Approximate values from a learned model:

Calculations on the LuTa–ZrO2 interface, with 4.5 O/nm² at the interface with ML-r²SCAN (remark: a learned potential made the glass; this method failed a lab check) yield a gate electrode EWF of 3.50 eV.

With ML-r²SCAN, we obtain for the crystalline W3TaN4–HfO2 interface (remark: a learned potential made the glass; this method failed a lab check) a gate electrode EWF of 4.75 eV.